NTiZr<sub>2</sub> in P6<sub>3</sub>/mmc by ML-r²SCAN, quasi-harmonic to first order → r²SCAN orientation-averaged coefficient of linear thermal expansion at 300 K 7 ×10⁻⁶ K⁻¹
Cs6OsC2O10 in P63mc by ML-r²SCAN, quasi-harmonic to first order → r²SCAN orientation-averaged coefficient of linear thermal expansion at 300 K 24 ×10⁻⁶ K⁻¹
Y2Sc4Ge6O21 in C2/m by ML-r²SCAN, quasi-harmonic to first order → r²SCAN orientation-averaged coefficient of linear thermal expansion at 300 K 3 ×10⁻⁶ K⁻¹
Pd<sub>6</sub>SiSn<sub>2</sub> in R-3m by ML-DFT-r2SCAN → average linear thermal expansion coefficient at 300 K 14 ×10⁻⁶ K⁻¹
Sc2Rh3 in Cmce by ML-r²SCAN, quasi-harmonic to first order → r²SCAN orientation-averaged coefficient of linear thermal expansion at 300 K 10 ×10⁻⁶ K⁻¹
ordered AlSb<sub>0.25</sub>P<sub>0.75</sub> in P-43m by ML-r²SCAN+rVV10 → average linear thermal expansion coefficient at 300 K 4 ×10⁻⁶ K⁻¹
Co<sub>10</sub>NbPt<sub>3</sub>Ta in P-4m2 by ML-DFT-r2SCAN → average linear thermal expansion coefficient at 300 K 10 ×10⁻⁶ K⁻¹
NaTcO3 in Pnma by ML-r²SCAN, quasi-harmonic to first order → r²SCAN orientation-averaged coefficient of linear thermal expansion at 300 K 11 ×10⁻⁶ K⁻¹
CaGaAlSe4 in I-4 by ML-r²SCAN, quasi-harmonic to first order → r²SCAN orientation-averaged coefficient of linear thermal expansion at 300 K 12 ×10⁻⁶ K⁻¹
niobium(III) nitride in P-6m2 by ML-DFT-r2SCAN → average linear thermal expansion coefficient at 300 K 4 ×10⁻⁶ K⁻¹
Ir<sub>2</sub>Sr<sub>3</sub>Zn<sub>4</sub> in C2/m by ML-r²SCAN, quasi-harmonic to first order → r²SCAN orientation-averaged coefficient of linear thermal expansion at 300 K 14 ×10⁻⁶ K⁻¹
ordered Ba<sub>0.25</sub>Sr<sub>0.75</sub>O<sub>2</sub> in P3<sub>1</sub> by ML-DFT-r2SCAN → average linear thermal expansion coefficient at 300 K 16 ×10⁻⁶ K⁻¹